Output of a DFT surrogate (not first-principles results)

Task: estimate the ML-r²SCAN result for Ti₃Mo in contact with amorphous Al₂O₃ (remark: a learned potential made the glass).
Answer: work per unit area to separate the interface without relaxation 3.70 J/m²

Task: estimate the ML-r²SCAN result for Mo₃Ag in contact with amorphous HfO₂ (remark: a learned potential made the glass).
Answer: work per unit area to separate the interface without relaxation 1.37 J/m²

Task: estimate the ML-r²SCAN result for crystalline W₃ZrN₄ in contact with amorphous SiO₂ (remark: a learned potential made the glass).
Answer: work per unit area to separate the interface without relaxation 0.74 J/m²

Q: What does ML-r²SCAN give for crystalline Ta₃TiN₄ in contact with amorphous HfO₂ (remark: a learned potential made the glass)?
A: The work per unit area to separate the interface without relaxation is 1.28 J/m².

Q: What does ML-r²SCAN give for crystalline ZrWN2 on amorphous HfSiO4 with 2 O/nm² between them (remark: a learned potential made the glass)?
A: The work per unit area to separate the interface without relaxation is 2.35 J/m².

Task: estimate the ML-r²SCAN result for Tl₃Nb in contact with amorphous HfO₂ (remark: a learned potential made the glass).
Answer: work per unit area to separate the interface without relaxation 0.43 J/m²

Task: estimate the ML-r²SCAN result for Fe₃Mg in contact with amorphous SiO₂ (remark: a learned potential made the glass).
Answer: work per unit area to separate the interface without relaxation 1.39 J/m²

Task: estimate the ML-r²SCAN result for Al₃Ag in contact with amorphous Al₂O₃, interfacial oxygen 7 nm⁻² (remark: a learned potential made the glass).
Answer: work per unit area to separate the interface without relaxation 3.14 J/m²

Q: What does ML-r²SCAN give for Hf₃Ba in contact with amorphous Al₂O₃ (remark: a learned potential made the glass)?
A: The work per unit area to separate the interface without relaxation is 2.21 J/m².

Q: What does ML-r²SCAN give for PtIr in contact with amorphous Al₂O₃ (remark: a learned potential made the glass)?
A: The work per unit area to separate the interface without relaxation is 1.25 J/m².

Task: estimate the ML-r²SCAN result for Ca₃Ta in contact with amorphous Al₂O₃ (remark: a learned potential made the glass).
Answer: work per unit area to separate the interface without relaxation 2.85 J/m²

Q: What does ML-r²SCAN give for largely disordered HfTa in contact with amorphous ZrO₂ (remark: a learned potential made the glass)?
A: The work per unit area to separate the interface without relaxation is 4.55 J/m².

Task: estimate the ML-r²SCAN result for Sn on amorphous HfSiO4 with 2 O/nm² between them (remark: a learned potential made the glass).
Answer: work per unit area to separate the interface without relaxation 0.97 J/m²

Q: What does ML-r²SCAN give for Ir₃Cr in contact with amorphous HfO₂ (remark: a learned potential made the glass)?
A: The work per unit area to separate the interface without relaxation is 2.31 J/m².

Q: What does ML-r²SCAN give for Al₃Sn in contact with amorphous ZrO₂, interfacial oxygen 2 nm⁻² (remark: a learned potential made the glass)?
A: The work per unit area to separate the interface without relaxation is 2.60 J/m².

Task: estimate the ML-r²SCAN result for crystalline Tc₃Os in contact with amorphous ZrO₂ (remark: a learned potential made the glass).
Answer: work per unit area to separate the interface without relaxation 2.28 J/m²